# Learned estimates of DFT results for real and hypothetical materials

[ML-r2SCAN] Al₀.₆₃Si₀.₃₇O₀.₈₇₈N₀.₅₃₈ glass (remark: a learned potential made the glass): estimated band gap including tail states = 3.29 eV
[ML-r2SCAN] (Al₂O₃)₀.₄₂(Y₂O₃)₀.₄(Sc₂O₃)₀.₁₈ glass (remark: a learned potential made the glass): estimated band gap including tail states = 4.20 eV
[ML-HSE06] Si₀.₅₈Al₀.₄₂O₁.₅₁N₀.₁₈₇ glass (remark: a learned potential made the glass): estimated band gap including tail states = 4.92 eV
[ML-r2SCAN] amorphous Al36Sc31Si24Y9 oxide (remark: a learned potential made the glass): estimated band gap including tail states = 4.31 eV
[ML-r2SCAN+D3] Ge₂₂As₃₅Se₁₇S₂₆ glass (remark: a learned potential made the glass): estimated band gap excluding tail states = 1.62 eV
[ML-r2SCAN] Y₀.₅₉Ge₀.₄₁O₀.₉₀₆N₀.₅₃₂ glass (remark: a learned potential made the glass): estimated band gap including tail states = 2.99 eV
[ML-r2SCAN+D3] Ge₁₈Te₈₂ glass (remark: a learned potential made the glass): estimated band gap excluding tail states = 0.92 eV
[ML-r2SCAN] a-Si28.2La8O54.9N8.9 (remark: a learned potential made the glass): estimated band gap including tail states = 3.68 eV